Formula & Space group & Theory & CBM effective mass [m_0] \\
\hline
C12H8ClBr3OS & P-1 & ML-r2SCAN+rVV10 & 5 \\
AsPSe₄ & C2/c & ML-r2SCAN+rVV10 & 0.8 \\